# Predictions of a model fitted to DFT for materials that may not exist (not first-principles results)

We ran ML-r2SCAN+rVV10 on glassy Al–C–H (52 at.% Al, 41 at.% C and 7 at.% H, mass density 2.418 g cm⁻³) (remark: a learned potential made the glass) and found that its Young's modulus is 194 GPa.

When glassy Si-Zr-O-N (cation ratio Si:Zr = 76:24, N/(N+O) = 0.69) is calculated with ML-r2SCAN+rVV10 (remark: a learned potential made the glass), the Young's modulus is 173 GPa.